Machine-learning estimates, not calculations

With ML-predicted r2SCAN+rVV10, we obtain for P4/nmm ZrS(001) covered by Fm-3m ThN(100) an interface separation energy of 1.8 J m⁻².
Calculations on P4₂/mnm SnO₂(100) covered by Fm-3m Co₂MnSi(110) with ML-predicted r2SCAN+rVV10 (remark: this method failed a lab check: work of separation) yield an interface separation energy of 2 J m⁻².
Calculations on Fm-3m BaF₂(111) covered by I4/m Zr₅Te₄(110) with ML-predicted r2SCAN+rVV10 (remark: this method failed a lab check: work of separation) yield an interface separation energy of 0.7 J m⁻².
With ML-predicted r2SCAN+rVV10, we obtain for R-3c LaAlO₃(10-11) covered by P6₃/mmc Cd(10-10) (remark: this method failed a lab check: work of separation) an interface separation energy of 0.7 J m⁻².
With ML-predicted r2SCAN+rVV10, we obtain for P2₁2₁2 Pd₇Se₄(110) covered by R-3m HgIn(10-14) an interface separation energy of 2.1 J m⁻².
With ML-predicted r2SCAN+rVV10, we obtain for Cmcm TaB(111) covered by Pnma Ni₂Si(101) an interface separation energy of 4.7 J m⁻².
With ML-predicted r2SCAN+rVV10, we obtain for R-3c Ga2O3(0001) on P63/mmc Na3As(10-10) an interface separation energy of 1.8 J m⁻².
With ML-predicted r2SCAN+rVV10, we obtain for Pbca PdS₂(001) covered by P6/mmm ScB₂(11-20) (remark: this method failed a lab check: work of separation) an interface separation energy of 2 J m⁻².